Estimated by a model fitted to DFT

A defect pair of selenium substituting for oxygen and magnesium substituting for hafnium in m-HfO2 was studied in estimated HSE06 (remark: shallow levels aren't counted), where its E(6+/4+) - E_VBM equals 0.49 eV.
In on Al's site next to Si on Al's site in α-Al2O3 (R-3c) was studied in ML-HSE06 (remark: shallow levels aren't counted), where its E(-/3-) - E_VBM equals 7.62 eV.
A defect pair of interstitial chromium and substitutional sulfur in diamond cubic Si was studied in ML-HSE06 (remark: shallow levels aren't counted), where its E(+/0) - E_VBM equals 0.97 eV.
A defect pair of interstitial lithium and a silicon-on-oxygen antisite in α-quartz SiO2 was studied in ML-estimated HSE06 (remark: shallow levels aren't counted), where its E(0/-) - E_VBM equals 4.5 eV.
C on Al's site next to interstitial K in wurtzite AlN (P63mc) was studied in ML-predicted HSE06 (remark: shallow levels aren't counted), where its E(+/0) - E_VBM equals 3.31 eV.
Within estimated HSE06, a defect pair of hafnium substituting for gallium and calcium substituting for gallium in hexagonal GaN (remark: shallow levels aren't counted) is found to have an E(+/0) - E_VBM of 0.15 eV.